ML estimates for known or invented materials (not simulated directly)

ML-r2SCAN+rVV10 run on La24Sb2Te12P9Se4 (R-3m, #166) finished: hyperbolic bandwidth = 0.05 eV
ML-r²SCAN run on Y-Al-Sn compound Y4Al2Sn5 (P2/m, #10) finished: hyperbolic bandwidth = 0.00 eV
ML-r²SCAN run on Sc12Fe3SnGe10Au2 (P-1, #2) finished: hyperbolic bandwidth = 0.00 eV
ML-r²SCAN run on calcium molybdenum gallium carbide CaMo2Ga2C (P4/mmm, #123) finished: hyperbolic bandwidth = 0.00 eV
ML-r²SCAN run on Ba-Cr-Ga-Co compound Ba15Cr6Ga22Co4 (P312, #149) finished: hyperbolic bandwidth = 0.00 eV
ML-r²SCAN run on Mg-Hf-Ni compound MgHf2Ni2 (P4/mbm, #127) finished: hyperbolic bandwidth = 0.00 eV
ML-r²SCAN run on OsAl5 (I4/mcm) finished: hyperbolic bandwidth = 0.00 eV
ML-r²SCAN run on bismuth platinum germanide BiPt6Ge (P4/mmm, #123) finished: hyperbolic bandwidth = 0.00 eV
ML-r²SCAN run on Ca-Pt-Au compound CaPt5Au7 (Imm2, #44) finished: hyperbolic bandwidth = 0.00 eV
ML-r²SCAN run on hafnium copper carbide Hf8CuC4 (C2/m, #12) finished: hyperbolic bandwidth = 0.00 eV
ML-r²SCAN run on Y-Mg-Sc-Bi compound Y7Mg8ScBi8 (R-3, #148) finished: hyperbolic bandwidth = 0.00 eV
ML-r²SCAN run on Ta-Nb-W compound Ta4Nb2W5 (P-1, #2) finished: hyperbolic bandwidth = 0.00 eV